Machine-learning estimates, not calculations

When the F–Mn complex (F_i–Mn_i) in monoclinic hafnium oxide is calculated with estimated HSE06 (remark: shallow levels aren't counted), the transition level ε(-2/-1) measured from the VBM is 4.61 eV.